All results below come from a machine-learned surrogate that estimates what the named method would give; none is a calculation or measurement. Some random noise has been added.

Applied to a vanadium-on-germanium substitution next to a nitrogen-on-silicon substitution in zinc-blende GeSi (alloy in an ordered configuration), ML-estimated HSE06 gives the pair binding energy for neutral pair from neutral constituents (energy cost of separating the pair) as about 2.4 eV.
Question: For a vacancy whose nearest neighbours include three As in diamond-cubic Ge (Fd-3m), what is the cluster binding energy (isolated neutral vacancy and dopants minus the neutral cluster) in ML-estimated HSE06? Answer: about 4.42 eV.
The ML-estimated r2SCAN+rVV10 number for the relaxed work of adhesion of a layer of W (110) on a substrate of rock salt-structured MgO (001) with Cl at a coverage of 1.00 ML sandwiched between them (remark: this method failed a lab check: a work of adhesion's change between two substrates) is about 1.0 J m-2.
The ML-estimated HSE06 value of the total vacancy-dopant binding energy for a vacancy decorated with two Te and one In on adjacent substitutional sites in Ge (remark: all defects neutral) is about 5.91 eV.
We report the ML-estimated HSE06 interstitial trapping energy (energy before capture minus energy after, neutral charge states throughout) for the defect in Si made by adding interstitial Hf to a single SbV defect as 3.2 eV.
Question: For As on N's site next to Bi on N's site in wurtzite GaN (P63mc), what is the E_bind (isolated defects minus complex) for neutral pair from neutral constituents in ML-estimated HSE06? Answer: 0.9 eV.
Within the ML-estimated r2SCAN+rVV10 approximation, the separation energy per unit area (after relaxation, impurity kept on the side that minimizes the energy) for an overlayer of NiAl (110) on TiO2-terminated cubic perovskite-structured SrTiO3 (001) with 6.6 atoms of Zr per square nanometre at the buried interface (remark: this method failed a lab check: a work of adhesion's change between two substrates) takes the value 3.2 J m-2.
Estimated binding energy (positive if they attract) (between neutral defects) for the Cr_Ge-Ag_i associate in diamond-cubic germanium (Fd-3m) (ML-estimated HSE06): 1.55 eV.
The E_bind for neutral defects (energy released on pairing) obtained with ML-estimated HSE06 for S on Ge's site next to Sb on Si's site in zinc-blende SiGe (F-43m, an ordered alloy) is 1.0 eV.
According to ML-estimated HSE06, the binding energy (positive if they attract) (between neutral defects) for Co on Si's site next to Sn on Si's site in diamond cubic Si (Fd-3m) equals 0.12 eV.
